Ge₁₇Si₁₁Te₇₂ glass; ML-r²SCAN+rVV10 (remark: a learned potential made the glass); Young's modulus: 19.1 GPa
Cs1 Nb1 O6 Te1(010) slab (No. 46), from the bulk band edges; ML-r²SCAN; ionisation energy: 6.94 eV
Cu2 Hg1 S2 Si1 Te2 (No. 5), As replacing S (As_S); ML-r²SCAN with HSE06 band edges (remark: further charges may be stable); ε(-/0) − E_v: 0.28 eV
BaCa2As2 (P-3m1), interstitial Ba; ML-HSE06 (remark: further charges may be stable); ε(0/+) − E_v: 2.07 eV